Surrogate-model predictions for real and hypothetical materials.

K2O(110) (Fm-3m) on AlInN2(010) (Pmc2_1) [wurtzite (10-10)] by ML-r²SCAN+rVV10 (remark: this method failed a lab check) → work of separation (WoS) 1.4 J/m2
interface of In0.125Al0.125Ga0.75Sb with GaSb0.25As0.75 (substrate: GaSb(001)) by ML-HSE06 + SOC (remark: this method failed a lab check) → band offset VBM(first layer) − VBM(second layer) 0.1 eV
non-crystalline HfO2–SiO2 (54 mol% HfO2, 46 mol% SiO2) by ML-r²SCAN with HSE06's shift (remark: a learned potential made the glass; this method failed a lab check) → estimated optical band gap Eg from the Tauc plot 5.9 eV
NiSc7Cl12 [No. 148], (21-31) slab by ML-r²SCAN → surface energy per unit area 0.3 J/m2
Cm ScAl3N4(010) [wurtzite (11-20)] on Pmc21 ScAlN2(100) [wurtzite (11-20)] by ML-r²SCAN+rVV10 with HSE06 band edges → band offset VBM(film) − VBM(substrate) -0.4 eV
LaFe2Al10 [No. 63] by ML-r²SCAN → intrinsic resistivity at 300 K 70 micro-ohm cm
In0.1875Al0.0625Ga0.75As/GaP on In0.375Al0.625As(001) by ML-HSE06 + SOC (remark: this method failed a lab check) → band offset CBM(second layer) − CBM(first layer) 0.2 eV
Cr2Ti2O7 [No. 7], (011) slab by ML-r²SCAN+U → surface energy per unit area 1.5 J/m2
amorphous Zr0.9Ca0.1O1.9 in contact with InAlAs2 by ML-r²SCAN with hybrid band edges (remark: a learned potential made the glass; this method failed a lab check) → band offset CBM(insulator) − CBM(semiconductor) 1.4 eV
Gd12BiTa3O28 [No. 12], (11-2) slab by ML-r²SCAN → VBM depth below vacuum 5.9 eV
NaCaVO4 [No. 63] by ML-HSE06 with spin-orbit coupling where it matters, over all directions → electron band mass 2.7 m_0
PrRhS3 [No. 62] by ML-DD-r²SCANH with spin-orbit coupling (remark: 4f levels left out) → estimated Eg 1.1 eV
non-crystalline Ge31As19Te50 (at.%) by ML-r²SCAN+rVV10 (remark: a learned potential made the glass) → formation energy 0.1 eV/atom
HfZr2Sb3 [No. 97] by ML-r²SCAN → plasma frequency 3.3 eV
Rh3Hf/amorphous Al2O3 interface by ML-r²SCAN (remark: a learned potential made the glass) → ideal work of separation with unrelaxed surfaces 2.0 J/m2
AgCl(100) (Fm-3m) grown on Bi2O2Se(103) (I4/mmm) by ML-r²SCAN+rVV10 with HSE06 band edges → band offset VBM(film) − VBM(substrate) -0.2 eV
Li3Nb5O8 [No. 166], (0001) slab by ML-r²SCAN → surface energy per unit area 0.8 J/m2
Ba3NdP3 [No. 140] by ML-r²SCAN (remark: without LO-TO splitting) → maximum zone-center phonon frequency (no LO-TO splitting) 285 cm-1
R-3m LaCuO2(01-12) on Fm-3m Mg2Si(111) by ML-r²SCAN+rVV10 (remark: this method failed a lab check) → work of separation (WoS) 0.9 J/m2
CrB(010) (Cmcm) contact on Ba2BiSbO6(11-20) (R-3) by ML-r²SCAN+rVV10 with HSE06 band edges (remark: this method failed a lab check) → Schottky barrier height for electrons 1.0 eV
crystalline MoZrC2 on amorphous Al2O3 by ML-r²SCAN (remark: a learned potential made the glass) → ideal work of separation with unrelaxed surfaces 1.3 J/m2
non-crystalline Hf0.89Al0.11O0.83N0.74 by ML-r²SCAN+rVV10 (remark: a learned potential made the glass) → elastic modulus 167 GPa
CoNbO4 [No. 52], Co–Nb exchange defect, charge: 0 by ML-r²SCAN → formation energy of a close antisite pair 1.5 eV
TaAs2(20-1) (C2/m) contact on Zn2SiO4(11-20) (R-3) by ML-r²SCAN+rVV10 with HSE06 band edges (remark: this method failed a lab check) → Schottky barrier height for electrons 1.6 eV